Machine-learning estimates for materials that may not exist (not first-principles results).

[ML-r2SCAN+rVV10] Ca2LaMg in C2/m: bulk elastic modulus = 23.2 GPa
[ML-GGA-PBEsol] Mn3Ni4Ga in Fmmm, (010) slab: specific surface energy = 2.41 J m-2